Surrogate-model predictions

cubic zinc monoselenide (space group No. 216), diffusion of interstitial tin, zinc-blende, 2+ charge state by surrogate r²SCAN -> migration barrier 1.1 eV
HfO2 (space group Pca21), Fe migration by the interstitial mechanism, polar orthorhombic, charge +2 by ML-predicted r²SCAN -> migration barrier 2.66 eV
hexagonal aluminium nitride (space group No. 186), diffusion of the Cl_N-Va_N complex, wurtzite, 1+ charge state by ML-r²SCAN -> migration barrier 5.08 eV
Si2N2O (space group Cmc21), Pd migration by the interstitial mechanism, orthorhombic, charge +2 by ML-estimated HSE -> migration barrier 0.76 eV
HfZrO4 (space group Pc), Bi migration by the interstitial mechanism, ordered ferroelectric, charge +1 by ML-estimated r²SCAN -> migration barrier 1.32 eV
hexagonal carborundum (space group No. 186), diffusion of interstitial beryllium, 4H, neutral charge state by ML-r²SCAN -> migration barrier 1.91 eV
cubic cadmium(II) telluride (space group No. 216), diffusion of interstitial tin, zinc-blende, neutral charge state by ML-r²SCAN -> migration barrier 0.64 eV
Nb (space group Im-3m), Se migration by the vacancy mechanism, bcc, on Nb's site, paired with a vacancy of Nb by estimated r²SCAN -> migration barrier 1.17 eV
monoclinic aluminum(III) oxide (space group No. 12), diffusion of interstitial cobalt, θ-phase, 2+ charge state by ML-predicted HSE -> migration barrier 0.46 eV
BeO (space group P63mc), Zr migration by the interstitial mechanism, wurtzite, charge +2 by surrogate HSE -> migration barrier 1.69 eV
cubic boron monoarsenide (space group No. 216), diffusion of interstitial molybdenum, zinc-blende, 2+ charge state by surrogate r²SCAN -> migration barrier 2.44 eV
cubic gallium monophosphide (space group No. 216), diffusion of interstitial calcium, zinc-blende, 2+ charge state by surrogate HSE -> migration barrier 1.49 eV
tetragonal InGaAs2 (space group No. 115), diffusion of interstitial strontium, ordered zinc-blende, 2+ charge state by ML-predicted HSE -> migration barrier 1.24 eV
rhombohedral lithium metatantalate (space group No. 161), diffusion of interstitial nickel, rhombohedral, 3+ charge state by ML-HSE -> migration barrier 2.16 eV
cubic platinum (space group No. 225), diffusion of the F_Pt-Va_Pt complex, fcc by estimated r²SCAN -> migration barrier 0.73 eV
hexagonal zinc monoxide (space group No. 186), diffusion of the As_O-Va_O complex, wurtzite, 1- charge state by estimated r²SCAN -> migration barrier 2.9 eV
tetragonal germanium(IV) oxide (space group No. 136), diffusion of interstitial chromium, rutile, 2+ charge state by estimated HSE -> migration barrier 1.12 eV
ZnTe (space group F-43m), Ag migration by the interstitial mechanism, zinc-blende, charge +2 by estimated r²SCAN -> migration barrier 0.47 eV
trigonal lanthanum sesquioxide (space group No. 164), diffusion of the Cl_O-Va_O complex, hexagonal, 1- charge state by ML-estimated r²SCAN -> migration barrier 2.78 eV
cubic titanium(IV) carbide (space group No. 225), diffusion of the Sn_Ti-Va_Ti complex, rock-salt by ML-predicted r²SCAN -> migration barrier 5.02 eV
cubic elemental silicon (space group No. 227), diffusion of interstitial boron, diamond-cubic, neutral charge state by ML-estimated r²SCAN -> migration barrier 0.71 eV
cubic aluminium arsenide (space group No. 216), diffusion of interstitial boron, zinc-blende, neutral charge state by estimated r²SCAN -> migration barrier 0.77 eV
hexagonal moly disulfide (space group No. 194), diffusion of interstitial hydrogen, bulk 2H, 1+ charge state by ML-predicted r²SCAN -> migration barrier 0.55 eV
cubic germanium (space group No. 227), diffusion of interstitial phosphorus, diamond-cubic, 1- charge state by surrogate HSE -> migration barrier 0.69 eV